Estimated by a model fitted to DFT

Task: estimate the ML-r²SCAN+rVV10 result for rhombohedral copper gallium oxide (11-20) on top of tetragonal zinc fluoride (100).
Answer: ideal work of separation 1.2 J/m^2

Task: estimate the ML-r²SCAN+rVV10 result for c-BN(110) on top of titanium dioxide (101) (I41/amd).
Answer: ideal work of separation 1.3 J/m^2